# Neural-network predictions (not simulated directly)

compound	symmetry	case	theory	remark	result
V12IrPt3	Cm	-	ML-r2SCAN, quasi-harmonic to first order	-	mean linear thermal expansion coefficient at 300 K from r2SCAN 7.1 10⁻⁶/K
Li3AgRh4O12	P-3m1	(10-13) surface	ML-r²SCAN	-	work function Φ 5.76 eV
P-6m2 WN(10-10) on I4/mmm Ba3In2O6(001)	-	-	ML-r2SCAN+rVV10 with HSE06 band edges	this method failed a lab check	barrier height ΦBn -0.43 eV
Pm-3m TiIr3(110) on Ia-3 Lu2O3(110)	-	-	ML-r2SCAN+rVV10	this method failed a lab check	interface separation energy 2.41 J/m2
monolayer GeS on TiN(110)	-	-	ML-r2SCAN+rVV10 with HSE06 band edges	this method failed a lab check	barrier height ΦBn 1.23 eV
TiGaCuSe4	I-4	(100) face	ML-r²SCAN	-	E_vac − E_VBM 5.84 eV
Ge–Sb–Te glass (30 at.% Ge, 25 at.% Sb and 45 at.% Te)	-	-	an ML model of a learned potential	-	ρ_mass 5.73 g cm⁻³
ZnCa8Sr2	C2/m	-	ML-r²SCAN	-	E_f 0.01 eV/atom